At the ML-hybrid DFT (HSE06) level, LiAl(IO$_{3}$)$_{4}$ (P$\bar{1}$) shows a predicted E$_{gap}$ of 4.8 eV.
According to ML-DFT (r2SCAN), TbSnSbS$_{4}$ (P2$_{1}$) has a formation energy from the elements of -1.1 eV/atom.
According to ML-r2SCAN+rVV10, amorphous Al$_{0.67}$Ge$_{0.17}$Si$_{0.09}$Zn$_{0.07}$O$_{1.595}$ (remark: a learned potential made the glass) has a Young's modulus (Y) of 130 GPa.
At the ML-DFT (r2SCAN) level, SnBrCl (Pnma) shows a high-frequency dielectric constant ε$_{∞}$ of 5.1.